Estimates for ideal, clean interfaces

crystal	functional	remark	ideal work of separation [J m-2]
film of cubic Sc₃InN(110) on tetragonal Cu₂CdGeTe₄(103)	surrogate r²SCAN+rVV10	this method failed a lab check: work of separation	2.2
Re(0001) on SiO2(100) (rutile structure)	surrogate r²SCAN+rVV10	this method failed a lab check: a work of adhesion's change between two substrates	0.5
Fddd TiSi2(010) on P4/nmm ThOSe(001)	surrogate r²SCAN+rVV10	this method failed a lab check: work of separation	1
film of cubic K(110) on hexagonal NdGa₂(0001)	surrogate r²SCAN+rVV10	-	1
film of cubic PrPt₂(110) on cubic Cu(100)	surrogate r²SCAN+rVV10	-	3
film of cubic YbHg(100) on cubic Cu(111)	surrogate r²SCAN+rVV10	-	2.6
film of tetragonal VNi₃(001) on cubic K₂PtCl₆(100)	surrogate r²SCAN+rVV10	this method failed a lab check: work of separation	0.7
Pnma Pd3B(110) on F-43m AlSb(110)	surrogate r²SCAN+rVV10	this method failed a lab check: work of separation	2